| formula | method | remark | result |
|---|---|---|---|
| TiB on a diamond(111) substrate | ML-r2SCAN with HSE06 band edges | this method failed a lab check | n-type Schottky barrier height 4.16 eV |
| a-Te-S-Si-As-Sb (19 at.% S, 13 at.% Si, 12 at.% As and 5 at.% Sb, balance Te) | ML-r2SCAN+D3 | a learned potential made the glass | predicted band gap (tail states excluded) 1.28 eV |